Predictions of a model fitted to DFT for possibly hypothetical materials (not calculations):

Formula	Symmetry	Method	Hole density of states mass [m_e]
CdSn2S3	Pnma, No. 62	ML-r2SCAN+rVV10	1.1
K3SnIrCl8	Pmn21	ML-r2SCAN+rVV10	9
Ag2CaAlF7	Imma, No. 74	ML-r2SCAN meta-GGA	19
SmAsO4	P-3	ML-r2SCAN meta-GGA	8
NaLi2Hf6Bi3O18	P3m1, No. 156	ML-r2SCAN meta-GGA	4
Cs2TlUCl6	C2/m, No. 12	ML-r2SCAN+U	18
Ge26H10F2O4S2	P-1, No. 2	ML-r2SCAN+rVV10	1.4
AlHfTaO6	P21/c, No. 14	ML-r2SCAN meta-GGA	3.7